Learned estimates of DFT results for real and hypothetical materials.

Within ML-r2SCAN+rVV10, NdBr3 (Cmcm) (at 300 K) is found to have a lattice thermal conductivity of 2.06 W/(m K). Within ML-r2SCAN+rVV10, Sr2BiGaO5 (Cmc21) (at 300 K) is found to have a lattice thermal conductivity of 3.10 W/(m K). Within ML-r²SCAN, Ba7ZrSeBr14O47 (P1) (at 300 K) is found to have a lattice thermal conductivity of 0.64 W/(m K). Within ML-r²SCAN, GaTaO4 (I41md) (at 300 K) is found to have a lattice thermal conductivity of 7.9 W/(m K). In2SiGeSe3 (C2) (at 300 K) was studied in ML-r2SCAN+rVV10, where its lattice thermal conductivity equals 4.4 W/(m K). LaHf4Sc3Ta4O24 (P4/n) (at 300 K) was studied in ML-r²SCAN, where its lattice thermal conductivity equals 2.09 W/(m K). ZrTeSe4 (P2/m) (at 300 K) was studied in ML-r2SCAN+rVV10, where its lattice thermal conductivity equals 3.28 W/(m K). Rb2AgAs (Cmcm) (at 300 K) was studied in ML-r2SCAN+rVV10, where its lattice thermal conductivity equals 1.02 W/(m K). Within ML-r2SCAN+rVV10, Ag2ZnSnTe2Se2 (C2) (at 300 K) is found to have a lattice thermal conductivity of 0.68 W/(m K). Within ML-r²SCAN, K3CuH4 (I23) (at 300 K) is found to have a lattice thermal conductivity of 1.29 W/(m K). Within ML-r2SCAN+rVV10, Na4Ce2MnZnSe8 (P-1) (at 300 K) is found to have a lattice thermal conductivity of 1.03 W/(m K). Within ML-r²SCAN, CsHfGaO4 (R3m) (at 300 K) is found to have a lattice thermal conductivity of 3.11 W/(m K). Co2HgSnTe4 (I-42m) (at 300 K) was studied in ML-r²SCAN, where its lattice thermal conductivity equals 1.62 W/(m K). BrGa(SeO3)2 (Pnma) (at 300 K) was studied in ML-r²SCAN, where its lattice thermal conductivity equals 2.14 W/(m K). PbMg39O40 (Fmmm) (at 300 K) was studied in ML-r²SCAN, where its lattice thermal conductivity equals 11.0 W/(m K). MnV(AsO4)2 (P21/m) (at 300 K) was studied in ML-r²SCAN, where its lattice thermal conductivity equals 4.7 W/(m K). Within ML-r2SCAN+rVV10, Li6MgBr8 (Fm-3m) (at 300 K) is found to have a lattice thermal conductivity of 1.28 W/(m K). Na6Li2MnO6 (P63cm) (at 300 K) was studied in ML-r2SCAN+U, where its lattice thermal conductivity equals 2.78 W/(m K). Within ML-r²SCAN, Na2Ca3Si3O10 (C2/c) (at 300 K) is found to have a lattice thermal conductivity of 3.7 W/(m K). Within ML-r²SCAN, BiAuO3 (P21/c) (at 300 K) is found to have a lattice thermal conductivity of 2.23 W/(m K). Cd2GeS4 (Pnma) (at 300 K) was studied in ML-r²SCAN, where its lattice thermal conductivity equals 2.08 W/(m K). MgBaHfO4 (Imma) (at 300 K) was studied in ML-r²SCAN, where its lattice thermal conductivity equals 3.9 W/(m K). SrZn3O4 (Cm) (at 300 K) was studied in ML-r²SCAN, where its lattice thermal conductivity equals 5.3 W/(m K). Within ML-r²SCAN, ZnTcN2 (P63mc) (at 300 K) is found to have a lattice thermal conductivity of 12.1 W/(m K). Within ML-r²SCAN, HgCd8Be7O16 (I-4) (at 300 K) is found to have a lattice thermal conductivity of 2.92 W/(m K). Within ML-r²SCAN, C8H18N2O9 (P2/c) (at 300 K) is found to have a lattice thermal conductivity of 1.45 W/(m K). GaPO4 (P-1) (at 300 K) was studied in ML-r²SCAN, where its lattice thermal conductivity equals 4.3 W/(m K). Within ML-r²SCAN, Be2V2O7 (P-1) (at 300 K) is found to have a lattice thermal conductivity of 8.4 W/(m K). Within ML-r²SCAN, CaCu(SiO3)F2 (Pbcm) (at 300 K) is found to have a lattice thermal conductivity of 3.11 W/(m K). Ag2O (Pnma) (at 300 K) was studied in ML-r²SCAN, where its lattice thermal conductivity equals 1.48 W/(m K). Within ML-r²SCAN, La3AgSnS7 (P63) (at 300 K) is found to have a lattice thermal conductivity of 1.68 W/(m K). Within ML-r²SCAN, Y2In4Ga3N9 (Cc) (at 300 K) is found to have a lattice thermal conductivity of 18.3 W/(m K).